# Surrogate-model predictions for known or invented materials (not calculations)

Q: What does ML-r2SCAN with HSE06's shift give for a-Zn21.5Si19O59.5 (remark: a learned potential made the glass; this method failed a lab check)?
A: The estimated Tauc gap is 3.99 eV.

Task: estimate the ML-r2SCAN with HSE06's shift result for amorphous germanium-antimony-tellurium-selenium (15 at.% Ge, 14 at.% Sb, 19 at.% Te and 52 at.% Se) (remark: a learned potential made the glass; this method failed a lab check).
Answer: estimated Tauc gap 1.24 eV

Q: What does ML-r2SCAN with HSE06's shift give for amorphous hafnium-antimony-selenium-sulfur (12 at.% Hf, 45 at.% Sb, 36 at.% Se and 7 at.% S) (remark: a learned potential made the glass; this method failed a lab check)?
A: The estimated Tauc gap is 0.89 eV.

Q: What does ML-r2SCAN with HSE06's shift give for a-Ti28Si5.3O66.7 (remark: a learned potential made the glass; this method failed a lab check)?
A: The estimated Tauc gap is 4.11 eV.

Q: What does ML-r2SCAN with HSE06's shift give for amorphous Al55Si45 oxynitride with 50% N (remark: a learned potential made the glass; this method failed a lab check)?
A: The estimated Tauc gap is 4.91 eV.

Task: estimate the ML-r2SCAN with HSE06's shift result for amorphous Ge21As17Ga28Se34 (remark: a learned potential made the glass; this method failed a lab check).
Answer: estimated Tauc gap 0.99 eV

Q: What does ML-r2SCAN with HSE06's shift give for amorphous tin-tellurium-selenium (28 at.% Sn, 29 at.% Te and 43 at.% Se) (remark: a learned potential made the glass; this method failed a lab check)?
A: The estimated Tauc gap is 0.70 eV.

Q: What does ML-r2SCAN with HSE06's shift give for a-Si18.6Ti7P4Sc3.7O66.7 (remark: a learned potential made the glass; this method failed a lab check)?
A: The estimated Tauc gap is 4.69 eV.

Task: estimate the ML-r2SCAN with HSE06's shift result for a-Sc35.7P3.1O61.2 (remark: a learned potential made the glass; this method failed a lab check).
Answer: estimated Tauc gap 5.44 eV

Q: What does ML-r2SCAN with HSE06's shift give for amorphous germanium-tellurium-selenium (31 at.% Ge, 14 at.% Te and 55 at.% Se) (remark: a learned potential made the glass; this method failed a lab check)?
A: The estimated Tauc gap is 1.19 eV.

Task: estimate the ML-r2SCAN with HSE06's shift result for amorphous 83TiO2-17MgO (mol%) (remark: a learned potential made the glass; this method failed a lab check).
Answer: estimated Tauc gap 4.09 eV

Task: estimate the ML-r2SCAN with HSE06's shift result for a-La16.8Si15.6Zr7.6O36.6N23.4 (remark: a learned potential made the glass; this method failed a lab check).
Answer: estimated Tauc gap 3.71 eV

Q: What does ML-r2SCAN with HSE06's shift give for a-Zn24Zr17.4O58.7 (remark: a learned potential made the glass; this method failed a lab check)?
A: The estimated Tauc gap is 4.25 eV.

Task: estimate the ML-r2SCAN with HSE06's shift result for a-Nb13Hf9.4Y7.5Zr2.6O67.6 (remark: a learned potential made the glass; this method failed a lab check).
Answer: estimated Tauc gap 4.41 eV

Task: estimate the ML-r2SCAN with HSE06's shift result for amorphous hafnium-tellurium-sulfur (14 at.% Hf, 61 at.% Te and 25 at.% S) (remark: a learned potential made the glass; this method failed a lab check).
Answer: estimated Tauc gap 0.81 eV

Q: What does ML-r2SCAN with HSE06's shift give for a-Bi28.4Ga11.6O60 (remark: a learned potential made the glass; this method failed a lab check)?
A: The estimated Tauc gap is 3.19 eV.

Task: estimate the ML-r2SCAN with HSE06's shift result for a-Al17.6Ti15.8P2.5O64.2 (remark: a learned potential made the glass; this method failed a lab check).
Answer: estimated Tauc gap 4.24 eV

Q: What does ML-r2SCAN with HSE06's shift give for amorphous germanium-antimony-selenium-sulfur (10 at.% Ge, 11 at.% Sb, 9 at.% Se and 70 at.% S) (remark: a learned potential made the glass; this method failed a lab check)?
A: The estimated Tauc gap is 2.02 eV.

Q: What does ML-r2SCAN with HSE06's shift give for amorphous Ti52Pt24Sc24 oxide (remark: a learned potential made the glass; this method failed a lab check)?
A: The estimated Tauc gap is 3.85 eV.

Task: estimate the ML-r2SCAN with HSE06's shift result for amorphous Y75Mg25 oxide (remark: a learned potential made the glass; this method failed a lab check).
Answer: estimated Tauc gap 5.11 eV

Q: What does ML-r2SCAN with HSE06's shift give for a-Si33.6Mg2.5O52.4N11.5 (remark: a learned potential made the glass; this method failed a lab check)?
A: The estimated Tauc gap is 5.92 eV.

Task: estimate the ML-r2SCAN with HSE06's shift result for amorphous Ni78La22 oxide (remark: a learned potential made the glass; this method failed a lab check).
Answer: estimated Tauc gap 3.93 eV

Task: estimate the ML-r2SCAN with HSE06's shift result for amorphous Al60Si34Mg6 oxide (remark: a learned potential made the glass; this method failed a lab check).
Answer: estimated Tauc gap 5.96 eV

Q: What does ML-r2SCAN with HSE06's shift give for a-Zr20.5Hf11.4Al1.7O66.4 (remark: a learned potential made the glass; this method failed a lab check)?
A: The estimated Tauc gap is 5.17 eV.

Q: What does ML-r2SCAN with HSE06's shift give for amorphous Nb74B26 oxide (remark: a learned potential made the glass; this method failed a lab check)?
A: The estimated Tauc gap is 4.22 eV.

Q: What does ML-r2SCAN with HSE06's shift give for amorphous Al34Fe33Si33 oxide (remark: a learned potential made the glass; this method failed a lab check)?
A: The estimated Tauc gap is 4.39 eV.

Q: What does ML-r2SCAN with HSE06's shift give for amorphous indium-antimony-selenium (40 at.% In, 4 at.% Sb and 56 at.% Se) (remark: a learned potential made the glass; this method failed a lab check)?
A: The estimated Tauc gap is 1.09 eV.

Task: estimate the ML-r2SCAN with HSE06's shift result for a-Bi26.2La8.2Si4.7O60.9 (remark: a learned potential made the glass; this method failed a lab check).
Answer: estimated Tauc gap 3.29 eV

Task: estimate the ML-r2SCAN with HSE06's shift result for amorphous Sc62Ti38 oxide (remark: a learned potential made the glass; this method failed a lab check).
Answer: estimated Tauc gap 4.39 eV

Q: What does ML-r2SCAN with HSE06's shift give for a-Al26.3Si5.8Hf4.6Na1.9O61.3 (remark: a learned potential made the glass; this method failed a lab check)?
A: The estimated Tauc gap is 6.03 eV.

Task: estimate the ML-r2SCAN with HSE06's shift result for amorphous Hf oxynitride with 52% N (remark: a learned potential made the glass; this method failed a lab check).
Answer: estimated Tauc gap 3.16 eV

Q: What does ML-r2SCAN with HSE06's shift give for a-Hf18.7Si18.7O38.2N24.4 (remark: a learned potential made the glass; this method failed a lab check)?
A: The estimated Tauc gap is 4.02 eV.